These calculated values have been blurred a little, so none is exact

[approximate HSE06] GaN, (Li_Ga–C_N) defect complex (remark: C_N–Li_Ga(+3) can rearrange into a lower defect; C_N–Li_Ga can rearrange into a lower defect; the host may rearrange around C_N(+3)): binding energy (positive if they attract) (C_N(+3) + Li_Ga(0) → C_N–Li_Ga(+3)) = 5.73 eV
[approximate HSE06] diamond cubic Si (space group Fd-3m), N on Si's site next to interstitial C: binding energy (positive if they attract) (Fermi level at the conduction band's bottom) = 3.24 eV
[approximate HSE06] HfO2 (space group Pca21), Sr on Hf's site next to Zr on Hf's site: binding energy (positive if they attract) (Sr_Hf(-2) + Zr_Hf(0) → Sr_Hf–Zr_Hf(-2)) = 0.03 eV
[approximate HSE06] alpha-Al2O3 (space group R-3c), (N_O–Mg_Al) defect complex: binding energy (positive if they attract) (Mg_Al(-1) + N_O(+2) → Mg_Al–N_O(+1)) = 1.26 eV
[approximate HSE06] low quartz (SiO2), (F_i–As_Si) defect complex (remark: the host may rearrange around As_Si–F_i(-2); F_i can rearrange into a lower defect): binding energy (positive if they attract) (As_Si(-1) + F_i(-1) → As_Si–F_i(-2)) = -0.58 eV
[approximate HSE06] 4H-SiC (space group P63mc), As on Si's site next to B on Si's site: binding energy (positive if they attract) (As_Si(+1) + B_Si(-1) → As_Si–B_Si(0)) = 0.52 eV
[approximate HSE06] AlN, (S_N–B_Al) defect complex: binding energy (positive if they attract) (B_Al(0) + S_N(+1) → B_Al–S_N(+1)) = 0.85 eV